# Approximate values from a learned model for known or invented materials (not simulated directly)

Within ML-HSE06 + SOC, InxGa1−xSb (x = 0.0625)/GaSb grown on AlP0.0625Sb0.9375(001) (remark: this method failed a lab check) is found to have a valence band offset ΔEv (positive if lower in the second layer) of 0.01 eV.
crystalline PdCo/amorphous HfSiO4 was studied in ML-r2SCAN (remark: a learned potential made the glass; this method failed a lab check), where its effective work function of the metal on the dielectric equals 5.00 eV.
Ba2La3Cr3Si2O15 (Cmmm) was studied in ML-r2SCAN+U, where its electron effective mass equals 2.33 m_e.
Within ML-HSE06 + SOC, AlAs1−xSbx (x = 0.75)/In0.125Ga0.875As0.125Sb0.875 grown on GaSb(001) (remark: this method failed a lab check) is found to have a valence band offset ΔEv (positive if lower in the second layer) of -0.50 eV.
Within ML-r2SCAN+D4, Sc3SBr7 (P3m1) is found to have a mean κ_lat at room temperature with no phonon–isotope scattering (r2SCAN phonon BTE) of 2.03 W/mK.
amorphous As26Ga8Te66 was studied in ML-r2SCAN+rVV10 (remark: a learned potential made the glass), where its mass density equals 5.43 g/cc.
the (110) RbBH4 surface (P42/nmc) was studied in ML-r2SCAN, where its ionization potential equals 6.84 eV.
The Zn–Ag antisite pair in LiMg2Zn17Ag6 (Im-3m) (charge: 0) was studied in ML-r2SCAN, where its close anti-site pair energy equals -0.03 eV.
Within ML-r2SCAN+rVV10 with HSE06 band edges, the Ho2O2Se(01-11) [P-3m1]/CdP2(100) [Pna21] heterojunction (remark: 4f levels left out) is found to have a valence band offset ΔEv (positive if lower in the substrate) of -0.61 eV.
Within ML-r2SCAN, InAu6Zn5 (Cmmm) is found to have a predicted bandgap energy of 0.00 eV.
Within ML-r2SCAN, AuCo/amorphous SiO2 (remark: a learned potential made the glass; this method failed a lab check) is found to have an effective work function of the metal on the dielectric of 4.63 eV.
Within ML-HSE06 + SOC, InxGa1−xAs (x = 0.75)/HgxMg1−xTe (x = 0.4375) grown on Hg0.3125Mg0.6875Te(001) (remark: this method failed a lab check) is found to have a valence band offset ΔEv (positive if lower in the second layer) of 0.48 eV.